Surrogate-model predictions for materials that may not exist:

Mo₂B(211)/Sb₂Te₃(0001)
functional: ML-r2SCAN+rVV10
remark: this method failed a lab check
work of separation W_sep: 1.68 J/m^2

Rh2Ge on AlN(10-10)
functional: ML-r2SCAN with HSE06 band edges
remark: this method failed a lab check
n-type Schottky barrier: 3.00 eV

cubic Ca₃Cu₄Tl₄ in No. 217
functional: ML-r2SCAN
room-temperature resistivity: 46 micro-ohm cm

Al(111) on a Sr₂GeSe₄(100) substrate
functional: ML-r2SCAN+rVV10 with HSE06 band edges
remark: this method failed a lab check
n-type Schottky barrier: 0.61 eV

amorphous SiO₂/HfO₂ interface modified by an oxide layer of 50 at.% Ti and 50 at.% U on a cation basis
functional: ML-r2SCAN
remark: a learned potential made the glass; this method failed a lab check; the HfO2 is largely crystalline
ΔV_T: -0.208 V

monoclinic BiOF in No. 9
functional: ML-r2SCAN+rVV10
remark: without LO-TO splitting
ω_max(Γ): 565 cm-1

triclinic LiAl₃Cd₂Cu₂HgS₉ in No. 1, (1-21) slab, from the bulk band edges
functional: ML-HSE06
VBM depth below vacuum: 6.32 eV

tetragonal NaCuBeSiS₄ in No. 82, (110) slab
functional: ML-r2SCAN
surface energy per unit area: 0.50 J/m^2

rhombohedral NdHO in No. 166
functional: ML-r2SCAN
lattice contribution to the thermal conductivity at 300 K (directional average, single isotope per element, r2SCAN + BTE): 17.6 W/m·K

NaI(110)/Ba₂HfS₄(110) junction
functional: ML-r2SCAN+rVV10 with HSE06 band edges
valence band offset (film relative to the substrate): -0.48 eV

Al₀.₃₈Si₀.₃₄Hf₀.₂₈O₁.₈₁ glass
functional: ML-r2SCAN with HSE06's shift
remark: a learned potential made the glass; this method failed a lab check
predicted Tauc band gap: 6.05 eV

F16H12CoN8 in P-1
functional: ML-r2SCAN+rVV10
remark: without LO-TO splitting
ω_max(Γ): 3775 cm-1